Surrogate-model predictions

Formula	Space group	Case	Method	Remark	Result
ordered Hf$_{0.5}$Zr$_{0.5}$O$_{2}$	No. 7	pair made of Y incorporated on the Hf sublattice and N incorporated on the O sublattice, an ordered alloy	surrogate HSE06	-	E$_{b}$ (N$_{O}$[4+] + Y$_{Hf}$[-] ⇌ (N$_{O}$–Y$_{Hf}$)[3+], isolated defects minus complex) 0.8 eV
wurtzite ZnO	P63mc	Li on Zn's site next to Mo on Zn's site	ML-HSE06	shallow levels aren't counted	(+/0) level relative to the valence band maximum 2.34 eV